Properties predicted by machine learning for possibly hypothetical materials.

Calculations on Ni3Hf7S14 [P-3, no. 147] with ML-r2SCAN yield a lateral contraction ratio ν of 0.240.
Calculations on NaYSi2O6 [P21/c] with ML-r2SCAN yield a lateral contraction ratio ν of 0.258.
With ML-r2SCAN, we obtain for ScAg2Ga2 [I4/mmm, no. 139] a lateral contraction ratio ν of 0.368.
With ML-r2SCAN+U, we obtain for MnTiSiO5 [C2/c, no. 15] a lateral contraction ratio ν of 0.292.
Calculations on Mg9Al2P8 [Cc, no. 9] with ML-r2SCAN yield a lateral contraction ratio ν of 0.270.
With ML-r2SCAN, we obtain for Cu4NiPtAu3 [P3m1] a lateral contraction ratio ν of 0.386.
Calculations on W2Zn3 [Cm, no. 8] with ML-r2SCAN yield a lateral contraction ratio ν of 0.288.
Calculations on SiAgAuZn [F-43m, no. 216] with ML-r2SCAN yield a lateral contraction ratio ν of 0.439.
Calculations on Pb4Ni5Sb4 [P2/m, no. 10] with ML-r2SCAN yield a lateral contraction ratio ν of 0.340.
Calculations on Y3In3ZrSe8 [R-3m, no. 166] with ML-r2SCAN+rVV10 yield a lateral contraction ratio ν of 0.220.
Calculations on Ba4GaCa8 [R-3m, no. 166] with ML-r2SCAN yield a lateral contraction ratio ν of 0.256.
With ML-r2SCAN, we obtain for Gd6Mg24FeRh2 [P2_1/c, no. 14] a lateral contraction ratio ν of 0.276.
Calculations on Ru4NiIn5 [P4/mmm, no. 123] with ML-r2SCAN yield a lateral contraction ratio ν of 0.301.
With ML-r2SCAN, we obtain for Ba4Cr4AgIrO14 [P-1, no. 2] a lateral contraction ratio ν of 0.304.
With ML-r2SCAN+rVV10, we obtain for CaNa2GeO4 [I222, no. 23] a lateral contraction ratio ν of 0.314.
With ML-r2SCAN, we obtain for YAl3Au2 [Cmmm, no. 65] a lateral contraction ratio ν of 0.300.